Surrogate-model predictions

[ML-estimated HSE06] ordered Hf0.5Zr0.5O2 [No. 7], Cu_i–Ti_Hf center, an ordered alloy: binding energy (> 0 is attractive) for Ti_Hf[-1] + Cu_i[0] -> (Ti_Hf–Cu_i)[-1] = 0.79 eV
[ML-estimated HSE06] zinc-blende SiGe [F-43m], N on Si's site next to interstitial Fe, an ordered alloy: binding energy (> 0 is attractive) for N_Si[-1] + Fe_i[0] -> (N_Si–Fe_i)[-1] = 0.76 eV
[ML-predicted HSE06] Si, Cu_i–Sb_Si center (remark: shallow levels aren't counted): (+1/0) defect level above the top of the valence band = 0.89 eV
[ML-HSE06] rutile SnO2 [No. 136], Y_Sn–Te_O center: binding energy (> 0 is attractive) for Fermi level at the conduction band minimum = 0.29 eV